Within an ML model of the study of a defect (r2SCAN, against HSE06's band edges), H at an interstitial site (Hᵢ) in AgCu₃I₄ in P-43m, cubic (remark: further charges may be stable) is found to have a defect formation energy (DFE) with EF at the center of the band gap, under defect-favoring growth conditions of 1.48 eV.